Estimated by a model fitted to DFT

[ML-estimated HSE06] α-Al₂O₃, Fe–Zr defect pair (FeAl–ZrAl) (remark: shallow levels aren't counted): (-/2-) double acceptor level above the valence band = 7.24 eV
[ML-HSE06] zinc-blende GaAs, Be–Li defect pair (BeGa–LiGa) (remark: shallow levels aren't counted): (-/2-) double acceptor level above the valence band = 0.32 eV
[estimated HSE06] 2H-MoS₂, Hf–Sr defect pair (HfMo–SrMo): binding energy (neutral defects, energy released on pairing) = 0.92 eV
[ML-estimated HSE06] wurtzite GaN [P6₃mc], As–S defect pair (AsGa–SN): binding energy ((As_Ga–S_N)⁺ from As_Ga⁰ + S_N⁺, energy released on pairing) = 0.57 eV
[ML-predicted HSE06] CaF₂ [Fm3̄m], W–C defect pair (W_Ca–Cᵢ): binding energy (neutral defects, energy released on pairing) = 3.12 eV
[ML-estimated HSE06] monoclinic Ga₂O₃, Hf–Si defect pair (HfGa–SiGa): binding energy ((Hf_Ga–Si_Ga)²⁺ from Hf_Ga⁺ + Si_Ga⁺, energy released on pairing) = -0.28 eV
[ML-predicted HSE06] InGaZnO₄ [P2/m], Ga–S defect pair (GaZn–SO), chemically ordered alloy: binding energy ((Ga_Zn–S_O)³⁺ from Ga_Zn⁺ + S_O²⁺, energy released on pairing) = -1.01 eV
[ML-HSE06] rhombohedral YOF [R3̄m], Au interstitial migration, 3+ charge state: migration barrier = 2.05 eV